Estimates, from a fitted model

ML-estimated formation enthalpy [eV/atom]:
Rb2AcBr5 | -2.27